Neural-network predictions for possibly hypothetical materials (not calculations):

crystal	space group	case	theory	remark	result
anti-Ruddlesden–Popper Ca₄Bi₂O(001) on top of trigonal Ni₂In₃(0001)	-	-	ML-r²SCAN+rVV10	this method failed a lab check	work of separation W_sep 1.1 J/m²
AuRbGe₂Cl₆	Pa3̄	(2 1 0) surface plane, from the bulk band edges	ML-HSE	-	VBM depth below vacuum 7.5 eV
Tl solute in Cu at 850 K	-	-	ML-r²SCAN	-	free energy of grain boundary segregation -0.7 eV
V₂NbSi	P4₂/mmc	-	ML-r²SCAN	-	estimated band gap 0.0 eV
B solute in Al at 750 K	-	-	ML-r²SCAN	-	free energy of grain boundary segregation -0.8 eV
amorphous Zn–P–Ge–O (17.2 at.% Zn, 10.4 at.% P, 9.7 at.% Ge and 62.7 at.% O)	-	-	ML-r²SCAN+rVV10	a learned potential made the glass	tensile modulus 66 GPa
interface of Hg₀.₁₂₅Zn₀.₈₇₅Se₀.₃₁₂₅Te₀.₆₈₇₅ with In₀.₀₆₂₅Al₀.₉₃₇₅As₀.₄₃₇₅Sb₀.₅₆₂₅ grown on GaAs(110)	-	-	ML-HSE06 + SOC	this method failed a lab check	conduction band step from Hg₀.₁₂₅Zn₀.₈₇₅Se₀.₃₁₂₅Te₀.₆₈₇₅ to In₀.₀₆₂₅Al₀.₉₃₇₅As₀.₄₃₇₅Sb₀.₅₆₂₅ -0.2 eV
Ge0.90625Sn0.09375/AlAs0.3125P0.6875 on Ge(110)	-	-	ML-HSE06 + SOC	this method failed a lab check	valence band step from AlAs₀.₃₁₂₅P₀.₆₈₇₅ to Ge₀.₉₀₆₂₅Sn₀.₀₉₃₇₅ 1.7 eV
K₁₅Si₁₆Ag₉O₃₄	Immm	(0 1 0) surface plane	ML-r²SCAN+rVV10	-	surface energy γ 0.5 J/m²
V6S10O5	P-1	at 300 K	ML-r²SCAN+rVV10	-	κL (isotopically pure) 5 W/(m·K)
Ga₁₀PdLi₂	I4/mmm	-	ML-r²SCAN	-	bare plasma frequency ωpl 5.0 eV
Ti₅Ge₃ contact on SiGe(110)	-	-	ML-r²SCAN	-	interfacial energy 0.8 J/m²
Zn₄Al₆Nb₂Zr₅C₂	R3	(011̄5) surface plane	ML-r²SCAN	-	surface energy γ 1.9 J/m²
amorphous Al53Hf47 oxynitride with 20% N	-	-	ML-r²SCAN+rVV10	a learned potential made the glass	ΔEf -3.0 eV/atom
Zn₃Zr	Fm3̄m	(1 1 0) surface plane	ML-r²SCAN	-	work function 4.2 eV
LaRbSe₂	R3̄m	-	ML-HSE	-	high-frequency dielectric constant 4.7
amorphous Al46Zr35P16Na3 oxide	-	-	ML-r²SCAN+rVV10	a learned potential made the glass	tensile modulus 114 GPa
amorphous SiBP (atomic ratio Si:B:P = 9:81:10)	-	-	ML-r²SCAN	a learned potential made the glass	material density 4.5 g/cm³
GaSb	P63mc	Ga migration by the vacancy mechanism, charge: 3, path: the easiest	ML-r²SCAN on a learned potential's paths	-	migration barrier 1.4 eV
LuSi contact on GaN(0001̄)	-	-	ML-r²SCAN	-	interfacial energy 0.2 J/m²
amorphous La43Si30Al27 oxide	-	-	ML-r²SCAN	a learned potential made the glass	estimated gap with tail states 4.4 eV
titanium (Ti)	P6₃/mmc	dilute Hf dopant	ML-r²SCAN	-	ΔH_sol (elemental solute reference) 0.2 eV
Nb₂TaHf	P4/mmm	-	ML-r²SCAN	-	modulus of rigidity 37 GPa
NaCs₃Sb₂	C2/c	(1 1 2̄) surface plane	ML-r²SCAN+rVV10	-	surface energy γ 0.3 J/m²
cubic RuAl(110) on top of hexagonal ZrB₂(101̄1)	-	-	ML-r²SCAN+rVV10	this method failed a lab check	work of separation W_sep 4.2 J/m²
trifluoroborane (BF₃)	Pm3̄m	-	ML-HSE	-	high-frequency dielectric constant 1.9
PHgSe	P2₁3	at 300 K	ML-r²SCAN	-	κL (isotopically pure) 0.6 W/(m·K)
olivine-type Ca₂GeO₄(100) on top of tetragonal ZnF₂(100)	-	-	ML-r²SCAN+rVV10	this method failed a lab check	work of separation W_sep 1.0 J/m²
Sn(101)–monolayer GeS interface	-	-	ML-r²SCAN+rVV10 with HSE06 band edges	this method failed a lab check	φBn 1.0 eV
amorphous GeAsSbTe (atomic ratio Ge:As:Sb:Te = 40:8:20:32)	-	-	ML-r²SCAN with HSE06's shift	a learned potential made the glass; this method failed a lab check	estimated optical band gap (Tauc) 0.3 eV
AuK₂Po	Fm3̄m	-	ML-r²SCAN+rVV10	-	mh* 0.7 mₑ
amorphous PTeS (atomic ratio P:Te:S = 34:57:9)	-	-	ML-r²SCAN+rVV10	a learned potential made the glass	tensile modulus 20 GPa